Learned estimates of DFT results for known or invented materials

Calculations on rhodium(111) on top of yttrium phosphate (100) with ML-r²SCAN+rVV10 with HSE06 band edges yield a Schottky barrier Φ_n of 4.04 eV. Calculations on nickel monoaluminide (110) on top of calcium stannate (001) with ML-r²SCAN+rVV10 with HSE06 band edges yield a Schottky barrier Φ_n of 0.45 eV. Calculations on nickel monoaluminide (110) on top of La-ended lanthanum oxyorthosilicate (010) with ML-r²SCAN+rVV10 with HSE06 band edges yield a Schottky barrier Φ_n of 2.22 eV. Calculations on rhenium(0001) on top of molybdenum trioxide (100) with ML-r²SCAN+rVV10 with HSE06 band edges yield a Schottky barrier Φ_n of 0.40 eV. With ML-r²SCAN+rVV10 with HSE06 band edges, we obtain for rhodium(111) on top of sodium tantalate (120) a Schottky barrier Φ_n of 0.72 eV. With ML-r²SCAN+rVV10 with HSE06 band edges, we obtain for titanium aluminide (101) on top of α-cristobalite-structured silica(111) a Schottky barrier Φ_n of 3.95 eV. With ML-r²SCAN+rVV10 with HSE06 band edges, we obtain for lead(001) on top of magnesium oxide (001) a Schottky barrier Φ_n of 3.88 eV. Calculations on strontium(111) on top of lanthanum oxyorthosilicate (−101) with ML-r²SCAN+rVV10 with HSE06 band edges yield a Schottky barrier Φ_n of 1.33 eV. With ML-r²SCAN+rVV10 with HSE06 band edges, we obtain for gold(111) on top of copper aluminum oxide (01−12) a Schottky barrier Φ_n of 2.04 eV. With ML-r²SCAN+rVV10 with HSE06 band edges, we obtain for zinc(0001) on top of zinc blende-structured silicon carbide (110) a Schottky barrier Φ_n of 0.56 eV. Calculations on calcium(111) on top of lead tungstate (001) with ML-r²SCAN+rVV10 with HSE06 band edges yield a Schottky barrier Φ_n of 0.78 eV. With ML-r²SCAN+rVV10 with HSE06 band edges, we obtain for palladium(001) on top of Hf-ended strontium hafnate (101) a Schottky barrier Φ_n of 3.25 eV. Calculations on tungsten(110) on top of strontium stannate (001) with ML-r²SCAN+rVV10 with HSE06 band edges yield a Schottky barrier Φ_n of -0.13 eV. With ML-r²SCAN+rVV10 with HSE06 band edges, we obtain for niobium(110) on top of TiO2-ended strontium titanate (001) a Schottky barrier Φ_n of 0.06 eV. Calculations on copper(001) on top of anatase-structured titanium dioxide (001) with ML-r²SCAN+rVV10 with HSE06 band edges yield a Schottky barrier Φ_n of 0.16 eV. Calculations on indium(101) on top of strontium oxide (110) with ML-r²SCAN+rVV10 with HSE06 band edges yield a Schottky barrier Φ_n of 1.22 eV. With ML-r²SCAN+rVV10 with HSE06 band edges, we obtain for palladium(111) on top of Sr-ended strontium stannate (010) a Schottky barrier Φ_n of 1.10 eV. Calculations on nickel(001) on top of tellurium dioxide (100) with ML-r²SCAN+rVV10 with HSE06 band edges yield a Schottky barrier Φ_n of 2.06 eV. Calculations on copper(001) on top of tantalum(V) nitride (011) with ML-r²SCAN+rVV10 with HSE06 band edges yield a Schottky barrier Φ_n of 0.12 eV. With ML-r²SCAN+rVV10 with HSE06 band edges, we obtain for indium(101) on top of yttrium orthoaluminate (001) a Schottky barrier Φ_n of 3.24 eV. Calculations on rhodium(001) on top of lanthanum aluminate (10−14) with ML-r²SCAN+rVV10 with HSE06 band edges yield a Schottky barrier Φ_n of 2.05 eV. Calculations on V(110) on SiO2(111) (α-cristobalite structure) with ML-r²SCAN+rVV10 with HSE06 band edges yield a Schottky barrier Φ_n of 3.70 eV. With ML-r²SCAN+rVV10 with HSE06 band edges, we obtain for potassium(110) on top of quartz-structured silica(0001) a Schottky barrier Φ_n of 0.63 eV. With ML-r²SCAN+rVV10 with HSE06 band edges, we obtain for Cu₃Au(111) on top of disilicon dinitride oxide (010) a Schottky barrier Φ_n of 4.37 eV. With ML-r²SCAN+rVV10 with HSE06 band edges, we obtain for magnesium(0001) on top of calcium oxide (001) a Schottky barrier Φ_n of 1.89 eV. Calculations on cadmium(0001) on top of lanthanum gallate (120) with ML-r²SCAN+rVV10 with HSE06 band edges yield a Schottky barrier Φ_n of 2.04 eV. Calculations on vanadium(110) on top of boron oxide (01−11) with ML-r²SCAN+rVV10 with HSE06 band edges yield a Schottky barrier Φ_n of 3.23 eV. With ML-r²SCAN+rVV10 with HSE06 band edges, we obtain for Ir(111) on LiNbO3(11−20) (lithium niobate structure) a Schottky barrier Φ_n of 1.45 eV. With ML-r²SCAN+rVV10 with HSE06 band edges, we obtain for platinum(111) on top of anatase-structured titanium dioxide (101) a Schottky barrier Φ_n of 0.58 eV. Calculations on Pt₃Sn(111) on top of Pb-ended lead titanate (100) with ML-r²SCAN+rVV10 with HSE06 band edges yield a Schottky barrier Φ_n of 1.79 eV. Calculations on CuZn(110) on top of lanthanum oxide (0001) with ML-r²SCAN+rVV10 with HSE06 band edges yield a Schottky barrier Φ_n of 2.38 eV.